{"compound": "PbSm2ThO7(100) surface", "space_group": "Imma, No. 74", "method": "ML-DFT (r2SCAN)", "remark": "4f levels left out", "ionization potential [eV]": 5.25}
{"compound": "BaSe(100)/Ba3P4(110) heterojunction", "method": "ML-r2SCAN+rVV10 with HSE06 band edges", "valence offset (film less substrate) [eV]": -1.20}
{"compound": "In0.8125Ga0.1875As0.875Sb0.125/InP on InAs0.9375Sb0.0625(001)", "method": "ML-HSE06 with spin–orbit coupling", "remark": "this method failed a lab check", "hole barrier from the first layer into the second [eV]": 0.37}
{"compound": "TiSn2O6", "space_group": "Cmmm, No. 65", "method": "ML-DFT (r2SCAN)", "estimated band gap [eV]": 2.25}
{"compound": "monolayer α-In2Se3 (tetrahedral In down) on 1T-TaS2", "method": "ML-r2SCAN+rVV10", "unrelaxed work of separation [J/m²]": 0.25}
{"compound": "Ti2C", "space_group": "Pbcn", "system": "(010) surface", "method": "ML-DFT (r2SCAN)", "work function [eV]": 3.23}
{"compound": "YB2 deposited on InGaAs2(110)", "method": "ML-DFT (r2SCAN)", "interface energy [J/m²]": 0.40}
{"compound": "Au host with Ga solute at T = 450 K", "method": "ML-DFT (r2SCAN)", "free energy of segregation to grain boundaries [eV]": -0.29}